{"formula": "CaF3LaO4W", "sg": "Cc", "case": "(001) slab, from the bulk band edges", "xc": "ML-HSE06", "ionisation energy [eV]": 8.68}
{"formula": "B2Ni4O23Si8", "sg": "C2", "xc": "ML-r2SCAN", "formation energy [eV per atom]": -2.55}